At the ML-r2SCAN level, Y3Ni10Ir3Pd2 (space group I-4) shows an estimated band gap of 0.00 eV.
According to ML-PBEsol, Hf2Zr5Ga3Ge3Rh5 (space group #123) has an estimated band gap of 0.00 eV.
According to ML-r2SCAN, Ba3PdSb2 (space group #62) has an estimated band gap of 0.43 eV.
According to ML-r2SCAN, Rb2GeSe2 (space group #71) has an estimated band gap of 1.45 eV.
According to ML-r2SCAN+rVV10, CuRhSe4 (space group #12) has an estimated band gap of 0.00 eV.
At the ML-r2SCAN+U level, La4Ti9Si4O30 (space group #12) shows an estimated band gap of 0.48 eV.
At the ML-r2SCAN+rVV10 level, MgTa2H20C10O17 (space group #17) shows an estimated band gap of 3.60 eV.
At the ML-r2SCAN+U level, ZnMo4O10 (space group #25) shows an estimated band gap of 0.71 eV.
At the ML-r2SCAN level, Zr5ZnAl4 (space group P4/mmm) shows an estimated band gap of 0.00 eV.
At the ML-r2SCAN+rVV10 level, Ta2Nb3Te4 (space group #12) shows an estimated band gap of 0.00 eV.
At the ML-r2SCAN+U level, Mg3Zn3CoW3O13 (space group #74) shows an estimated band gap of 1.33 eV.
According to ML-r2SCAN+rVV10, Y3AlSn3 (space group #12) has an estimated band gap of 0.00 eV.
According to ML-r2SCAN+rVV10, Ni5B2 (space group #15) has an estimated band gap of 0.00 eV.
At the ML-r2SCAN level, Ta4MnV2Si9 (space group R3m) shows an estimated band gap of 0.00 eV.
According to ML-r2SCAN, Ba6LiAg5F (space group #14) has an estimated band gap of 0.00 eV.
At the ML-r2SCAN+U level, ZnNiVO4 (space group #74) shows an estimated band gap of 0.97 eV.